| compound | space group | method | cohesion energy [eV per atom] |
|---|---|---|---|
| Ge11H16N2O2SiMo | #2 | ML-r2SCAN+rVV10 | 3.5 |
| W15O37F3 | #12 | ML-r2SCAN | 6.4 |
| CaSn3Te4 | #6 | ML-r2SCAN+rVV10 | 3.5 |
| Mg4Cd4In2Te11 | #2 | ML-r2SCAN | 2.6 |
| Tl2PuSnTe4 | #10 | ML-r2SCAN+rVV10 | 3.4 |
| KCa7GaSn6Se7O42 | #143 | ML-r2SCAN+rVV10 | 4.6 |
| NiPd2Zn3 | #123 | ML-r2SCAN | 3.3 |
| Nb2CoPdCu2In2 | #115 | ML-r2SCAN | 4.4 |
| Au3VPt12 | P4/mmm | ML-r2SCAN | 5.3 |
| N2OSI2 | #6 | ML-r2SCAN+rVV10 | 2.9 |
| Sc2BeC | #160 | ML-r2SCAN | 5.2 |
| CuSnP2 | #35 | ML-r2SCAN | 3.5 |
| Ba2ZnGe2OS6 | #113 | ML-r2SCAN | 4.2 |
| ZrCr2Fe2B10 | #63 | ML-r2SCAN | 6.0 |
| Ga4As3O10 | #2 | ML-r2SCAN | 4.5 |
| Sr4Ga5As | Pm | ML-r2SCAN | 3.1 |
| HfTa3Co9Ni3 | #223 | ML-r2SCAN | 5.6 |
| Ta3Mo7 | #12 | ML-r2SCAN | 6.5 |
| Ir2GaAs | #63 | ML-r2SCAN | 5.3 |
| Ba2Sr2ZnO5 | #71 | ML-r2SCAN | 4.9 |
| Ir3Co5 | #38 | ML-r2SCAN | 5.6 |
| Zn2Pt3Si | #166 | ML-r2SCAN | 4.6 |
| Y2Bi3B3O12 | #1 | ML-r2SCAN | 5.9 |
| Ti4ZnAg3Pt2Rh6 | #225 | ML-r2SCAN | 5.1 |